Surrogate-model predictions

[estimated r2SCAN+rVV10] film of cubic Laves phase ScNi₂(110) on hexagonal Ti₂AlC(0001): work of separation = 4.39 J/m²
[estimated r2SCAN+rVV10] film of t-ZrO₂(100) on cubic K₂O(110): work of separation = 1.72 J/m²
[estimated r2SCAN+rVV10] Fm-3m CaS(100) on Immm K2PtS2(001): work of separation = 0.28 J/m²
[estimated r2SCAN+rVV10] Ni(001)/TaN-terminated Ta₂N(1̄21̄1) interface (remark: this method has passed no lab check, and failed one on pairs that react): work of separation = 4.78 J/m²